A fitted model's guesses (not calculations).

Within ML-r2SCAN+rVV10, a neutral Se vacancy in TmSiSe3 (space group R-3) (Se-rich) is found to have a defect formation energy of 3.3 eV. Within ML-r2SCAN+rVV10, bilayer CdC₄N₂H₄Cl₂ (remark: this method failed a lab check) is found to have a work of separation of 0.32 J/m².